Output of a DFT surrogate (not calculations):

With ML-HSE, we obtain for the O_i defect in cubic hafnium tantalum oxide HfTa2O7 (Pa-3) (remark: further charges may be stable) a transition level above valence band (+1/0) of 1.36 eV.